To the reader: each result here is what a machine-learned model estimates the named functional would give, not a calculation or measurement. Some random noise has been added.

With the surrogate r2SCAN functional, the work of separation (relaxed, with the impurity staying on whichever surface gives the lower energy) for the Sn(100)/rock salt-type TiN(001) stack with 6.7e14 atoms/cm² of Cl between the layers (remark: not checked against measurements) works out to 0.1 J/m2.
Going by surrogate r2SCAN+rVV10, the work of adhesion (energy per area to part the interface into relaxed surfaces, leaving the impurity where the energy is lower) for the Cr(110)/CaF2(111) (fluorite structure) interface with 1/2 ML of Si (remark: this method failed a lab check: a work of adhesion's change between two substrates) should be 0.4 J/m².
Surrogate r2SCAN+rVV10 puts the relaxed film-substrate work of separation for the Ti(0001)/VSi-ended V3Si(001) (A15 structure) interface with 10.1 atoms of P per square nanometre (remark: this method has passed no lab check, and failed one on pairs that react) at 3.2 J/m².
The surrogate r2SCAN+rVV10 number for the relaxed separation work of the In(101)/Ta-ended Ta2N(0001) (ε-Fe2N structure) interface after the addition of H impurities at 3.3e14 cm⁻² (remark: this method has passed no lab check, and failed one on pairs that react) is about 2.62 J/m2.
Based on surrogate r2SCAN, the relaxed adhesion energy (work per area to split the interface, minimized over which surface keeps the impurity) for the Ag(111)-on-rutile-type GeO2(101) interface carrying 1/2 ML of F (remark: not checked against measurements) is estimated at 1.5 J/m2.
The surrogate r2SCAN+rVV10 number for the relaxed adhesion energy (work per area to split the interface, minimized over which surface keeps the impurity) of an interface holding 6.1 atoms of S per square nanometre between Re(0001) and Pb-ended tetragonal perovskite-type PbTiO3(100) (remark: this method failed a lab check: a work of adhesion's change between two substrates) is 0.6 J/m2.
The surrogate r2SCAN prediction for the relaxed interfacial work of separation of an overlayer of Ag(111) on CuAl2-type Ni2B(112) with Cl at 2.8 atoms per nm² at the buried interface (remark: not checked against measurements) is 0.97 J/m2.
We consider CuPd(110) bonded to α-cristobalite-type SiO2(111) with Ti at a coverage of 0.67 ML in between (remark: this method failed a lab check: a work of adhesion's change between two substrates), for which the surrogate r2SCAN+rVV10 separation energy per unit area (after relaxation, impurity kept on the side that minimizes the energy) is 2.3 J/m².
The interfacial work of separation (both surfaces relaxed, impurity retained by the one that binds it more strongly) for the interface between Na(110) and rock salt-type BaO(001) containing F at a dose of 3.3e14 cm^-2 (remark: not checked against measurements), according to surrogate r2SCAN, is 0.7 J/m2.
Estimated relaxed work of adhesion for the Nb(110)/Ta-ended Ta2B(001) (CuAl2 structure) junction incorporating 12.0 atoms of Zr per square nanometre (remark: not checked against measurements) (surrogate r2SCAN): about 3.21 J/m2.
The surrogate r2SCAN+rVV10 value of the separation energy per unit area (after relaxation, impurity kept on the side that minimizes the energy) for Os(0001) on ε-TaN-type TaN(10-11) with N at a dose of 1.3e15 cm^-2 between them (remark: this method has passed no lab check, and failed one on pairs that react) is 2.3 J/m2.
The predicted work of separation (relaxed, with the impurity staying on whichever surface gives the lower energy) for a film of Rh(001) on ScPO4(100) (zircon structure) with 7.9e14 atoms/cm² of O at the interface (remark: not checked against measurements), using surrogate r2SCAN, is 0.42 J/m2.
Next is RuB2(110) (ruthenium diboride structure) covered first with S at a coverage of 0.86 ML and then with Bi(0001) (remark: this method has passed no lab check, and failed one on pairs that react), where surrogate r2SCAN+rVV10 puts the relaxed film-substrate work of separation at about 0.6 J/m².
The surrogate r2SCAN work of separation for an overlayer of NiAl(110) on WB(112) (α-MoB structure) with 2/3 ML of B at the buried interface (remark: not checked against measurements) is 2.40 J/m².
Property: relaxed work of adhesion; system: the Cu(001)/Mo2C(111) (ζ-Fe2N structure) interface after the addition of 8.2e14 B atoms per square centimetre (remark: this method has passed no lab check, and failed one on pairs that react); surrogate r2SCAN+rVV10 value: 3.6 J/m².
